Estimated by a model fitted to DFT

We ran ML-estimated r2SCAN+rVV10 on TiO2(112) (I41/amd) deposited on ZnGeP2(100) (I-42d) and found that its work of separation is 0.86 J/m².
We ran ML-estimated r2SCAN+rVV10 on Pm-3m YPd3(100) on R-3m RbHoS2(0001) (remark: this method failed a lab check: work of separation) and found that its work of separation is 0.41 J/m².
We ran ML-estimated r2SCAN+rVV10 on I4/mmm In(101) on P4/mbm Nb3Si2(110) and found that its work of separation is 2.59 J/m².
We ran ML-estimated r2SCAN+rVV10 on Nd(0001) (P63/mmc) deposited on BeSe(111)A (F-43m) (remark: this method failed a lab check: work of separation) and found that its work of separation is 1.93 J/m².
When AlTi4N3(0001) (P63/mmc) deposited on NiSi(001) (Pnma) is calculated with ML-estimated r2SCAN+rVV10, the work of separation is 4.46 J/m².
We ran ML-estimated r2SCAN+rVV10 on the LaAlO3(10−14)/CuAu(101) interface (remark: this method failed a lab check: a work of adhesion's change between two substrates) and found that its work of separation is 1.18 J/m².
When Pm-3m Ti3AlN(111) on P6222 NbGe2(0001) is calculated with ML-estimated r2SCAN+rVV10, the work of separation is 4.33 J/m².
When Ag2ZnSnS4(110) (I-42m) deposited on AgCu2PS4(010) (Pmn21) is calculated with ML-estimated r2SCAN+rVV10, the work of separation is 0.54 J/m².
We ran ML-estimated r2SCAN+rVV10 on Hf5Ge3(10-10) (P63/mcm) deposited on YTaO4(001) (P2/c) (remark: this method failed a lab check: work of separation) and found that its work of separation is 2.23 J/m².
When the Li3PO4(010)/AgMg(110) interface is calculated with ML-estimated r2SCAN+rVV10 (remark: this method failed a lab check: a work of adhesion's change between two substrates), the work of separation is 0.53 J/m².
We ran ML-estimated r2SCAN+rVV10 on R32 Ni3S2(10-11) on Pa-3 MgSe2(100) (remark: this method failed a lab check: work of separation) and found that its work of separation is 0.57 J/m².
We ran ML-estimated r2SCAN+rVV10 on Pm-3m LuMg(110) on Fm-3m MnS(100) (remark: this method failed a lab check: work of separation) and found that its work of separation is 1.56 J/m².